{"formula": "Na4TaNb3N8", "sg": "No. 166", "case": "vanadium on the Ta site", "xc": "ML-DD-RSH-CAM", "remark": "further charges may be stable", "acceptor level (-/0) above Ev [eV]": 1.06}
{"formula": "CaGa2O4", "sg": "Pna21", "case": "N on O's site", "xc": "ML-HSE06", "remark": "further charges may be stable", "acceptor level (-/0) above Ev [eV]": 2.76}
{"formula": "Ag2GaAlS4", "sg": "No. 82", "case": "V_Al", "xc": "ML-r²SCAN with HSE06 band edges", "remark": "further charges may be stable", "acceptor level (-/0) above Ev [eV]": 1.06}
{"formula": "Cs3Rh2Se4", "sg": "No. 15", "case": "As_Se", "xc": "ML-r²SCAN+rVV10 with HSE06 band edges", "remark": "further charges may be stable", "acceptor level (-/0) above Ev [eV]": 0.93}
{"formula": "Ag2InGaS4", "sg": "No. 82", "case": "La_Ga", "xc": "ML-DD-RSH-CAM", "remark": "further charges may be stable", "acceptor level (-/0) above Ev [eV]": 2.50}
{"formula": "Cu4SiP8", "sg": "No. 88", "case": "Se_P", "xc": "ML-DD-RSH-CAM", "remark": "further charges may be stable", "acceptor level (-/0) above Ev [eV]": 1.54}
{"formula": "SnSe2", "sg": "No. 14", "case": "V_Se", "xc": "ML-HSE06", "remark": "further charges may be stable", "acceptor level (-/0) above Ev [eV]": 1.91}
{"formula": "BaEuGaO4", "sg": "No. 19", "case": "Al_Ga", "xc": "ML-r²SCAN with HSE06 band edges", "remark": "further charges may be stable", "acceptor level (-/0) above Ev [eV]": 3.85}
{"formula": "BeV2O6", "sg": "C2/m", "case": "interstitial Be", "xc": "ML-HSE06", "remark": "further charges may be stable", "acceptor level (-/0) above Ev [eV]": 3.54}
{"formula": "BaCd2Ge3O9", "sg": "No. 2", "case": "Al_Ge", "xc": "ML-r²SCAN with HSE06 band edges", "remark": "further charges may be stable", "acceptor level (-/0) above Ev [eV]": 1.25}
{"formula": "Ti3Ru2O11", "sg": "R-3", "case": "Ti on O's site", "xc": "ML-r²SCAN with HSE06 band edges", "remark": "further charges may be stable", "acceptor level (-/0) above Ev [eV]": 1.64}
{"formula": "Al6Ge4TeSe13", "sg": "No. 2", "case": "V_Te", "xc": "ML-HSE06", "remark": "further charges may be stable", "acceptor level (-/0) above Ev [eV]": 1.44}